Surrogate-model predictions

Y(0001) on GaN(11−20) (wurtzite structure) by ML-predicted r2SCAN+rVV10 (remark: this method failed its lab check) => work of separation 2.86 J/m²
orthorhombic Zr2Se (110)/cubic InP (110) stack by ML-predicted r2SCAN+rVV10 (remark: this method failed a lab check: work of separation) => work of separation 2.31 J/m²
Pm-3m LaMg(100) on P4/nmm BaHBr(001) by ML-predicted r2SCAN+rVV10 (remark: this method failed a lab check: work of separation) => work of separation 0.39 J/m²
orthorhombic FeAl3Si2 (001)/monoclinic As2Se3 (010) stack by ML-predicted r2SCAN+rVV10 (remark: this method failed a lab check: work of separation) => work of separation 1.22 J/m²
monoclinic ZrS3 (001)/orthorhombic Sr3GeO (100) stack by ML-predicted r2SCAN+rVV10 => work of separation 1.3 J/m²
Ni (111) coating on OsB2 (210) by ML-predicted r2SCAN+rVV10 (remark: this method has passed no lab check, and failed one on pairs that react) => work of separation 3.77 J/m²
orthorhombic GdGaO3 (100)/cubic Li2Te (110) stack by ML-predicted r2SCAN+rVV10 => work of separation 0.54 J/m²
Pm-3m FeNi3(111) on P42/mnm TaO2(100) by ML-predicted r2SCAN+rVV10 => work of separation 1.92 J/m²
W (110) [Im-3m]/cubic ZrMo2 (110) stack by ML-predicted r2SCAN+rVV10 => work of separation 5.21 J/m²
Cr (110) coating on Nb-terminated NbB2 (0001) by ML-predicted r2SCAN+rVV10 (remark: this method has passed no lab check, and failed one on pairs that react) => work of separation 4.81 J/m²
CuAu(101) on TaB(101) (CrB structure) by ML-predicted r2SCAN+rVV10 (remark: this method has passed no lab check, and failed one on pairs that react) => work of separation 3.22 J/m²
Ca (111) coating on VC (001) by ML-predicted r2SCAN+rVV10 (remark: this method has passed no lab check, and failed one on pairs that react) => work of separation 1.95 J/m²
I4/mmm K2UO4(001) on Fm-3m LiF(100) by ML-predicted r2SCAN+rVV10 => work of separation 0.33 J/m²
F-43m AlP(100) on Fm-3m YN(100) by ML-predicted r2SCAN+rVV10 => work of separation 1.54 J/m²
cubic Cu3TaSe4 (100)/cubic CsPbCl3 (100) stack by ML-predicted r2SCAN+rVV10 => work of separation 0.59 J/m²
hexagonal Os (10-11)/monoclinic LuNbO4 (22-1) stack by ML-predicted r2SCAN+rVV10 (remark: this method failed a lab check: work of separation) => work of separation 1.81 J/m²
tetragonal MnGa (001)/hexagonal WC (10-10) stack by ML-predicted r2SCAN+rVV10 => work of separation 4.68 J/m²
orthorhombic W2C (101)/cubic Mo (110) stack by ML-predicted r2SCAN+rVV10 => work of separation 5.02 J/m²
Ca (001) coating on β-gallia-structured Ga2O3 (010) by ML-predicted r2SCAN+rVV10 (remark: this method failed a lab check: a work of adhesion's change between two substrates) => work of separation 3.06 J/m²
P63/mmc Co(0001) on P63/mmc Ti(10-11) by ML-predicted r2SCAN+rVV10 => work of separation 5.05 J/m²
Pm-3m TmMg(110) on Cmcm CrB(010) by ML-predicted r2SCAN+rVV10 => work of separation 3.77 J/m²
rhombohedral Y2C (0001)/monoclinic Co2Al9 (001) stack by ML-predicted r2SCAN+rVV10 => work of separation 2.64 J/m²
hexagonal Zr3Al3C5 (0001)/cubic LaCd (110) stack by ML-predicted r2SCAN+rVV10 => work of separation 2.11 J/m²
orthorhombic Nb5B6 (010)/trigonal Ta2N (10-10) stack by ML-predicted r2SCAN+rVV10 => work of separation 4.29 J/m²
Fm-3m Rh(100) on I4/mmm Pt2Si(100) by ML-predicted r2SCAN+rVV10 => work of separation 3.98 J/m²
cubic CdS (100)/orthorhombic BaPbO3 (001) stack by ML-predicted r2SCAN+rVV10 => work of separation 1.18 J/m²
hexagonal Zr2InN (0001)/cubic ZrRh3 (100) stack by ML-predicted r2SCAN+rVV10 => work of separation 5.69 J/m²
Na (110) coating on NaTaO3 (010) by ML-predicted r2SCAN+rVV10 (remark: this method failed a lab check: a work of adhesion's change between two substrates) => work of separation 0.72 J/m²
Sr(111) on N-ended MoN(11−20) (δ-MoN structure) by ML-predicted r2SCAN+rVV10 (remark: this method has passed no lab check, and failed one on pairs that react) => work of separation 2.3 J/m²
hexagonal MoC (10-10)/orthorhombic CaZrO3 (010) stack by ML-predicted r2SCAN+rVV10 (remark: this method failed a lab check: work of separation) => work of separation 1.64 J/m²
cubic HfRu (110)/orthorhombic Zn2SnO4 (001) [spinel (100)] stack by ML-predicted r2SCAN+rVV10 (remark: this method failed a lab check: work of separation) => work of separation 2.69 J/m²
tetragonal Mo3B2 (100)/rhombohedral CuGaO2 (01-12) stack by ML-predicted r2SCAN+rVV10 (remark: this method failed a lab check: work of separation) => work of separation 1.83 J/m²